amorphous Cu59Ti26Ba9Ta6 oxide / ML-r2SCAN with HSE06's shift (remark: a learned potential made the glass; this method failed a lab check) / estimated Tauc gap: 3.8 eV
amorphous Hf51Sr49 oxynitride with 56% N / ML-r2SCAN with HSE06's shift (remark: a learned potential made the glass; this method failed a lab check) / estimated Tauc gap: 3.0 eV